Machine-learning estimates, not calculations

β-Si3N4 (P63/m), Nb on Si's site next to a vacancy of N
functional: surrogate hybrid DFT (HSE06)
remark: shallow levels aren't counted
charge-state transition level (+2/+1) referenced to the VBM: 1.41 eV

wurtzite AlN (P63mc), C on Al's site next to Mg on Al's site
functional: ML-hybrid DFT (HSE06)
remark: shallow levels aren't counted
charge-state transition level (0/-2) referenced to the VBM: 4.53 eV

rhombohedral LAO (R-3c, No. 167), chlorine–molybdenum complex (Cl_{i}–Mo_{Al})
functional: ML-predicted hybrid DFT (HSE06)
remark: shallow levels aren't counted
charge-state transition level (+3/+2) referenced to the VBM: 2.05 eV

cubic zinc sulphide (F-43m, No. 216), interstitial cobalt (Co_{i}) diffusion, zinc-blende, neutral charge state
functional: ML-DFT (r2SCAN)
migration barrier: 0.45 eV

cuprite (copper(I) oxide), manganese–titanium complex (Mn_{i}–Ti_{Cu})
functional: surrogate hybrid DFT (HSE06)
remark: shallow levels aren't counted
charge-state transition level (+1/0) referenced to the VBM: 1.39 eV

gallium arsenide, vacancy–niobium complex (VAs–NbGa)
functional: ML-predicted hybrid DFT (HSE06)
remark: shallow levels aren't counted
charge-state transition level (0/-1) referenced to the VBM: 0.86 eV

zircon-type ZrSiO4, lithium–carbon complex (Li_{i}–C_{O})
functional: ML-hybrid DFT (HSE06)
pair binding energy (positive if bound) for (C_{O}-Li_{i})••••••• formed from C_{O}•••••• + Li_{i}•: -1.44 eV

monoclinic ordered Hf0.5Zr0.5O2 (Pc, No. 7), titanium–indium complex (TiHf–InHf), ordered alloy structure
functional: estimated hybrid DFT (HSE06)
pair binding energy (positive if bound) for (In_{Hf}-Ti_{Hf})• formed from In_{Hf}× + Ti_{Hf}•: 0.31 eV

HfO2 (Pca21), Fe on Hf's site next to S on O's site
functional: ML-predicted hybrid DFT (HSE06)
pair binding energy (positive if bound) for EF at the CBM: 0.53 eV

cubic calcium fluoride (Fm-3m, No. 225), interstitial beryllium (Be_{i}) diffusion, fluorite-type, neutral charge state
functional: estimated DFT (r2SCAN)
migration barrier: 0.85 eV

cubic carbon (Fd-3m, No. 227), nitrogen–boron complex (N_{i}–B_{C})
functional: ML-hybrid DFT (HSE06)
remark: shallow levels aren't counted
charge-state transition level (+1/0) referenced to the VBM: 0.14 eV

2H-WSe2 (P63/mmc), Ca on W's site next to O on Se's site
functional: ML-hybrid DFT (HSE06)
pair binding energy (positive if bound) for (Ca_{W}-O_{Se})′ formed from Ca_{W}′ + O_{Se}×: 1.04 eV